Estimated by a model fitted to DFT

| compound | method | remark | work of separation W_sep [J/m2] |
|---|---|---|---|
| SrSn(010)/Ru(101̄1) stack | ML-estimated r²SCAN+rVV10 | - | 2.04 |
| SiO₂(001) (I4̄2d)/InSe(0001) (P6₃/mmc) stack | ML-estimated r²SCAN+rVV10 | - | 0.6 |
| Ba₂ZnAs₂(110)/CaF₂(111) stack | ML-estimated r²SCAN+rVV10 | - | 0.3 |
| Ag(001) on a ζ-Fe2N-structured V₂C(111) substrate | ML-estimated r²SCAN+rVV10 | this method has passed no lab check, and failed one on pairs that react | 2.45 |
| TiSi₂(111) (Fddd)/In(110) stack | ML-estimated r²SCAN+rVV10 | - | 1.27 |
| Cmc21 Bi2SiO5(100) on Fd-3m Ca2Ta2O7(100) | ML-estimated r²SCAN+rVV10 | - | 2.17 |
| BaAg₅(101̄0)/Cu(111) stack | ML-estimated r²SCAN+rVV10 | - | 2.17 |
| Pb(001) on a TaN(112̄0) (ε-TaN type) substrate | ML-estimated r²SCAN+rVV10 | this method has passed no lab check, and failed one on pairs that react | 0.77 |
| MnPt(101)/hexagonal Co(0001) stack | ML-estimated r²SCAN+rVV10 | - | 4.01 |
| Ni₃Se₂(101̄1)/KNdS₂(101̄4) stack | ML-estimated r²SCAN+rVV10 | this method failed a lab check: work of separation | 0.82 |
| Ni(111)/InAs(110) stack | ML-estimated r²SCAN+rVV10 | this method failed a lab check: work of separation | 2.06 |
| Os(101̄0)/Pd₄Se(001) stack | ML-estimated r²SCAN+rVV10 | - | 4.34 |